Within ML-r2SCAN, Cr3Ru6Rh2 intermetallic (P-1, no. 2) is found to have a Drude plasma energy (maximum over directions) of 3.58 eV. Ta3MoMn8 (P3m1) was studied in ML-r2SCAN, where its Drude plasma energy (maximum over directions) equals 1.60 eV. Ca2Mg2Ga intermetallic (C2/c, no. 15) was studied in ML-r2SCAN, where its Drude plasma energy (maximum over directions) equals 3.43 eV. Within ML-r2SCAN, PrZnSb (praseodymium zinc antimonide) (P63/mmc, no. 194) is found to have a Drude plasma energy (maximum over directions) of 1.59 eV. Within ML-r2SCAN, Sc5Ge3 (P63/mcm) is found to have a Drude plasma energy (maximum over directions) of 1.95 eV. Within ML-r2SCAN+rVV10, Ac4SbPTe2 (P2/m, no. 10) is found to have a Drude plasma energy (maximum over directions) of 3.57 eV. Sr5Y5GaAgRu8 (P4/mmm, no. 123) was studied in ML-r2SCAN, where its Drude plasma energy (maximum over directions) equals 4.42 eV. Ba2CuN2 (barium copper nitride) (I4/mmm, no. 139) was studied in ML-r2SCAN, where its Drude plasma energy (maximum over directions) equals 2.25 eV. UCu4Ga8 intermetallic (I4/mmm, no. 139) was studied in ML-r2SCAN, where its Drude plasma energy (maximum over directions) equals 4.19 eV. ScSi5Zn (Imm2) was studied in ML-r2SCAN, where its Drude plasma energy (maximum over directions) equals 5.80 eV. Mg3ZrSiAu4 (I-42m, no. 121) was studied in ML-r2SCAN, where its Drude plasma energy (maximum over directions) equals 4.51 eV. Within ML-r2SCAN, La2Pt3AgGe4 (lanthanum platinum silver germanide) (P-4m2, no. 115) is found to have a Drude plasma energy (maximum over directions) of 5.14 eV. Within ML-r2SCAN, AlZn3B2Pd2Ru5Rh6 (P1) is found to have a Drude plasma energy (maximum over directions) of 4.03 eV. Within ML-r2SCAN, Y6HfZn14Ag7 intermetallic (Amm2, no. 38) is found to have a Drude plasma energy (maximum over directions) of 3.96 eV. Y9W4B (P63/mmc) was studied in ML-r2SCAN, where its Drude plasma energy (maximum over directions) equals 1.78 eV. Within ML-r2SCAN, BaSrAu2Ga2 intermetallic (P-3m1, no. 164) is found to have a Drude plasma energy (maximum over directions) of 5.18 eV. La3Ag2Al7 (I4/mmm) was studied in ML-r2SCAN, where its Drude plasma energy (maximum over directions) equals 3.73 eV. Within ML-r2SCAN, Al3Zn4Sn5Au6 intermetallic (Fmmm, no. 69) is found to have a Drude plasma energy (maximum over directions) of 6.67 eV. Ba3GaSn2O9 (barium gallium tin oxide) (Cm, no. 8) was studied in ML-r2SCAN, where its Drude plasma energy (maximum over directions) equals 1.05 eV. Within ML-r2SCAN, Y2Mg6ScNi16Rh5 (P3m1, no. 156) is found to have a Drude plasma energy (maximum over directions) of 3.04 eV. Within ML-r2SCAN, Ta3Pd4 intermetallic (I4/mmm, no. 139) is found to have a Drude plasma energy (maximum over directions) of 4.68 eV. Within ML-r2SCAN, BaNiGa4 intermetallic (Cmcm, no. 63) is found to have a Drude plasma energy (maximum over directions) of 5.62 eV. Within ML-r2SCAN, SrCr3Ag (R3) is found to have a Drude plasma energy (maximum over directions) of 1.90 eV. Al4Ti intermetallic (Ibam, no. 72) was studied in ML-r2SCAN, where its Drude plasma energy (maximum over directions) equals 4.37 eV. Within ML-r2SCAN, Ag2ZrGa intermetallic (P4/mmm, no. 123) is found to have a Drude plasma energy (maximum over directions) of 5.61 eV. BaAg3Bi2 intermetallic (C2/m, no. 12) was studied in ML-r2SCAN+rVV10, where its Drude plasma energy (maximum over directions) equals 3.29 eV. Zr3Sc2MnNb3C5 (P1) was studied in ML-r2SCAN, where its Drude plasma energy (maximum over directions) equals 2.39 eV. Within ML-r2SCAN, Pa8AgBi2 (P4/mmm) is found to have a Drude plasma energy (maximum over directions) of 3.04 eV. Sr6Ir2Pt intermetallic (P-31m, no. 162) was studied in ML-r2SCAN, where its Drude plasma energy (maximum over directions) equals 2.53 eV. Within ML-r2SCAN, Zn3Cu2PtIn3 intermetallic (P-62m, no. 189) is found to have a Drude plasma energy (maximum over directions) of 6.68 eV. Within ML-r2SCAN, Y6Sc8Cu4Pt9Rh3 (P-4m2) is found to have a Drude plasma energy (maximum over directions) of 3.78 eV. Ir7CuBi2Sb2 (I4/mmm) was studied in ML-r2SCAN, where its Drude plasma energy (maximum over directions) equals 4.97 eV.